Machine-learning estimates for materials that may not exist

Compound; Space group; Method; Result
pyrochlore La₂Sn₂O₇; -; ML-DFT (r2SCAN); hole polaron binding 235 meV
Cs3Ag2HgF9; P-3m1; ML-DFT (r2SCAN); volume 18.2 Å³ per atom
Y₃As₂S₂; #12; ML-r2SCAN+rVV10; reflectance (550 nm) 26.9 %
Ba3Cu8O11; Pmmn; ML-r2SCAN+U+rVV10; lead of parallel spins over the best other order -93 meV per magnetic atom